Learned estimates of DFT results for materials that may not exist:

monoclinic BiAsS2 in P21/m, #11, (11-1) face
functional: ML-r²SCAN
VBM depth below vacuum: 5.14 eV

Ti3Au/AlP(001)
functional: ML-r2SCAN with HSE06 band edges
remark: this method failed a lab check
ΦBn: 0.49 eV

SiLaYOx glass (Si:La:Y = 52:32:16)
functional: ML-r2SCAN+rVV10
remark: a learned potential made the glass
mass density (ρ): 4.34 g/cc

hexagonal ScTe(10-10)/tetragonal Na4OI2(001)
functional: ML-r2SCAN+rVV10 with HSE06 band edges
remark: this method failed a lab check
ΦBn: 1.70 eV